Formula & Symmetry & System & Theory & Remark & Result \\
\hline
Li2Se4SnZn & Pc, #7 & Va_Zn defect & ML-DD-RSH-CAM & further charges may be stable & (+/0) CTL above the VBM 0.91 eV \\
Ca3CrO6 & P21/c, #14 & - & ML-r²SCANh & - & ion-clamped dielectric constant 5.66 \\
largely disordered CrHf on amorphous ZrO2 with 2 O/nm² between them & - & - & ML-r2SCAN meta-GGA & a learned potential made the glass & unrelaxed Wad 4.48 J m⁻² \\
LiO4TiV & P4322, #95 & - & ML-r²SCAN+U and HSE06 & - & εs 19.5 \\
tetragonal Ni3P(100) on top of orthorhombic LaLuO3(100) & - & - & ML-r²SCAN+rVV10 with HSE06 band edges & this method failed a lab check & electron injection barrier 3.32 eV \\
Nb2O5-ZrO2-Ta2O5 glass (molar ratio 33.8:46.2:20) & - & - & ML-r²SCAN with HSE06's shift & a learned potential made the glass; this method failed a lab check & estimated Tauc gap energy ET 4.34 eV \\
BaO6PtTe & P312, #149 & Va_O defect & ML-r²SCAN with HSE06 band edges & further charges may be stable & (0/−) CTL above the VBM 2.86 eV \\
AuNdO2 & R-3m, #166 & - & ML-r2SCAN meta-GGA & - & κL (avg., isotopically pure, 300 K, r2SCAN-BTE) 9.2 W m-1 K-1 \\
magnesium tungstate (MgWO4) & Pbcn, #60 & - & ML-r2SCAN meta-GGA & without LO-TO splitting & highest phonon wavenumber at q = 0 (without LO–TO splitting) 929 cm⁻¹ \\
tetragonal Ba3In2O6(001)/cubic ZnFe2O4(100) stack & - & - & ML-r²SCAN+rVV10 & this method failed a lab check & work of separation W_sep 1.60 J m⁻² \\
amorphous As12Ge5Te83 & - & - & ML-r²SCAN+D3 & a learned potential made the glass & formation energy 0.11 eV atom⁻¹ \\
CaRh2Al10 & Cmcm & - & ML-r2SCAN meta-GGA & - & bare plasma frequency ωpl 2.73 eV \\
GeN6Sr7 & Cm, #8 & neutral Va_N defect, N-rich chemical potentials & ML-r2SCAN meta-GGA & - & defect formation energy 1.32 eV \\
rhombohedral SbI3(01-12)/tetragonal AgAlTe2(110) stack & - & - & ML-r²SCAN+rVV10 with HSE06 band edges & - & VBO (SbI3 − AgAlTe2) -1.00 eV \\
AgCuHgS4Si & I-4, #82 & Mg_Cu defect, under the most favorable growth conditions for the defect & ML-r²SCAN with HSE06 band edges & further charges may be stable & energy of defect formation with the Fermi level at the gap centre 0.27 eV \\
CeOs2P2 & P4/nmm, #129 & - & ML-r2SCAN meta-GGA & - & bulk resistivity at room temperature 67 μΩ·cm \\
Ga2S2Te & I41md, #109 & (110) surface, from the bulk band edges & ML-r²SCAN+rVV10 & - & IP 5.75 eV \\
water (H2O) & Pnma, #62 & at 300 kelvin & ML-r2SCAN meta-GGA & - & κL (isotopically pure) 5.0 W m-1 K-1 \\
TaN(100) contact to 1L SnS2 & - & - & ML-r²SCAN+rVV10 with HSE06 band edges & this method failed a lab check & electron injection barrier 0.34 eV \\
La4Pd5In4 & P-43m & - & ML-r2SCAN meta-GGA & - & modulus of rigidity 19.1 GPa \\
Ba3Al3Si2O12 & P-31m & Si migration by the interstitial mechanism, charge: 2, path: the easiest & ML-HSE06 on a learned potential's paths & - & migration energy 1.62 eV \\
CoSi2(110) contact to 1L PbI2 & - & - & ML-r²SCAN+rVV10 with HSE06 band edges & this method failed a lab check & electron injection barrier 0.50 eV \\
Hf2K2O5 & C2/m, #12 & (001) surface & ML-r2SCAN meta-GGA & - & IP 5.12 eV \\
LiNi2Sn & P63/mmc & (10-11) surface & ML-GGA-PBEsol & - & specific surface energy 1.23 J m⁻² \\